## In0.6875Al0.25Ga0.0625P/In0.5Al0.5P on GaSb(001)
ML-HSE06 + SOC results
remark: this method failed a lab check
band offset CBM(In0.5Al0.5P) − CBM(In0.6875Al0.25Ga0.0625P): 0.04 eV

## MgS/Al0.875In0.125Sb interface, (110) orientation, at the in-plane lattice constant of In0.25Al0.75As
ML-HSE06 + SOC results
remark: this method failed a lab check
band offset CBM(In0.125Al0.875Sb) − CBM(MgS): -0.29 eV

## Ga0.125In0.875As/Al0.125Ga0.875As0.25Sb0.75 interface, (001) orientation, at the in-plane lattice constant of InP
ML-HSE06 + SOC results
remark: this method failed a lab check
band offset CBM(Al0.125Ga0.875As0.25Sb0.75) − CBM(In0.875Ga0.125As): 0.90 eV

## Al0.8125In0.1875As/GaAs interface, (001) orientation, at the in-plane lattice constant of Hg0.3125Mg0.6875S
ML-HSE06 + SOC results
remark: this method failed a lab check
band offset CBM(GaAs) − CBM(In0.1875Al0.8125As): -0.29 eV

## Hg0.5625Zn0.4375S/AlAs on GaAs(001)
ML-HSE06 + SOC results
remark: this method failed a lab check
band offset CBM(AlAs) − CBM(Hg0.5625Zn0.4375S): 1.09 eV

## Ga0.25Al0.75Sb/InP0.6875As0.3125 interface, (001) orientation, at the in-plane lattice constant of In0.1875Al0.8125Sb
ML-HSE06 + SOC results
remark: this method failed a lab check
band offset CBM(InAs0.3125P0.6875) − CBM(Al0.75Ga0.25Sb): -1.12 eV

## InP0.6875As0.3125/Ga0.5In0.5Sb interface, (001) orientation, at the in-plane lattice constant of GaSb
ML-HSE06 + SOC results
remark: this method failed a lab check
band offset CBM(In0.5Ga0.5Sb) − CBM(InAs0.3125P0.6875): 0.48 eV

## InAs0.5625P0.4375/InP on GaAs(001)
ML-HSE06 + SOC results
remark: this method failed a lab check
band offset CBM(InP) − CBM(InAs0.5625P0.4375): 0.26 eV

## Al0.6875Ga0.3125As0.5625P0.4375/GaSb0.9375As0.0625 interface, (110) orientation, at the in-plane lattice constant of GaSb
ML-HSE06 + SOC results
remark: this method failed a lab check
band offset CBM(GaAs0.0625Sb0.9375) − CBM(Al0.6875Ga0.3125As0.5625P0.4375): 0.42 eV

## InP0.5625As0.4375/Al0.1875In0.8125As interface, (001) orientation, at the in-plane lattice constant of AlP
ML-HSE06 + SOC results
remark: this method failed a lab check
band offset CBM(In0.8125Al0.1875As) − CBM(InAs0.4375P0.5625): 0.00 eV

## Ga0.6875In0.3125As/In0.375Al0.3125Ga0.3125As interface, (001) orientation, at the in-plane lattice constant of InSb
ML-HSE06 + SOC results
remark: this method failed a lab check
band offset CBM(In0.375Al0.3125Ga0.3125As) − CBM(In0.3125Ga0.6875As): 0.37 eV

## CdS0.3125Se0.6875/AlSb on In0.6875Ga0.3125As(001)
ML-HSE06 + SOC results
remark: this method failed a lab check
band offset CBM(AlSb) − CBM(CdS0.3125Se0.6875): 1.12 eV

## GaP0.6875As0.3125/GaP0.625As0.375 interface, (001) orientation, at the in-plane lattice constant of GaAs
ML-HSE06 + SOC results
remark: this method failed a lab check
band offset CBM(GaAs0.375P0.625) − CBM(GaAs0.3125P0.6875): 0.04 eV

## Si0.1875Ge0.78125Sn0.03125/Ge0.875Si0.125 interface, (001) orientation, at the in-plane lattice constant of Al0.4375Ga0.5625As
ML-HSE06 + SOC results
remark: this method failed a lab check
band offset CBM(Si0.125Ge0.875) − CBM(Si0.1875Ge0.78125Sn0.03125): -0.01 eV

## Ge0.78125Si0.21875/Si0.71875Ge0.15625Sn0.125 interface, (001) orientation, at the in-plane lattice constant of Si0.78125Ge0.21875
ML-HSE06 + SOC results
remark: this method failed a lab check
band offset CBM(Si0.71875Ge0.15625Sn0.125) − CBM(Si0.21875Ge0.78125): -0.26 eV

## ZnTe/Hg0.125Zn0.625Cd0.25S0.1875Te0.8125 interface, (001) orientation, at the in-plane lattice constant of CdSe
ML-HSE06 + SOC results
remark: this method failed a lab check
band offset CBM(Hg0.125Zn0.625Cd0.25S0.1875Te0.8125) − CBM(ZnTe): -0.72 eV